Rough figures, taken from calculations and perturbed at random

approximate r2SCAN gives K_i carrying total charge +1 in wurtzite ZnO a migration energy (within the (0 0 1) plane) of 0.02 eV.